{"compound": "ZnSe(110) [F-43m] covered by In4Te3(010) [Pnnm]", "method": "ML-r2SCAN+rVV10", "remark": "this method failed a lab check", "work of separation [J/m²]": 0.26}
{"compound": "LiAl2Cu21Ni12", "space_group": "P-6m2", "method": "ML-r2SCAN, quasi-harmonic to first order", "mean linear thermal expansion at 300 K by r2SCAN [10⁻⁶/K]": 13.6}
{"compound": "Cs3Pd6Zn2In2Sn2", "space_group": "P-3m1", "method": "ML-r2SCAN+rVV10", "shear modulus [GPa]": 11.2}
{"compound": "AlAs0.875P0.125/GaAs0.9375P0.0625, pseudomorphic on InP(001)", "method": "ML-HSE06 with spin–orbit coupling", "remark": "this method failed a lab check", "hole barrier from the first layer into the second [eV]": -0.59}
{"compound": "Ti2Ca2In", "space_group": "P4/mbm", "method": "ML-DFT (r2SCAN)", "plasma frequency [eV]": 1.79}
{"compound": "As17Ge19S64 glass", "method": "ML-hybrid DFT (HSE06)", "remark": "a learned potential made the glass", "predicted gap without tail states [eV]": 3.01}
{"compound": "Cu(001) on an Al-terminated Nb2AlC(0001) (211 MAX structure) substrate", "method": "ML-r2SCAN+rVV10", "remark": "this method failed a lab check", "work of separation [J/m²]": 3.68}
{"compound": "Al0.75Ga0.25P/Al0.9375Ga0.0625As, pseudomorphic on GaAs(001)", "method": "ML-HSE06 with spin–orbit coupling", "remark": "this method failed a lab check", "hole barrier from the first layer into the second [eV]": -0.22}
{"compound": "IrCo3", "space_group": "Fm-3m", "method": "ML-DFT (r2SCAN)", "mean linear thermal expansion at 300 K [ppm/K]": 9.2}
{"compound": "Ba2Nb2O7", "space_group": "P-1", "method": "ML-hybrid DFT (HSE06)", "static permittivity": 10.3}
{"compound": "Ba3SiSe5", "space_group": "Pnma", "system": "(011) surface", "method": "ML-r2SCAN+rVV10", "ionization energy [eV]": 4.23}
{"compound": "KNb2PS10", "space_group": "Pca2_1", "method": "ML-DFT (r2SCAN)", "mean linear thermal expansion at 300 K [ppm/K]": 20.4}